# Learned estimates of DFT results for real and hypothetical materials

| Compound | Space group | Functional | Result |
|---|---|---|---|
| Si4Pt5Al | P4/mmm | ML-r2SCAN | second-order elastic constant C66 67.1 GPa |
| Ta₅Hf₄Cr | #123 | ML-r2SCAN | magnetic moment 0.001 μB/atom |
| MnWN₂ | #57 | ML-r2SCAN shifted to the HSE06 gap | Δn(589 nm) 0.88 |
| Al₂CuPt₁₂Au | #1 | ML-r2SCAN | maximum plasma frequency 4.46 eV |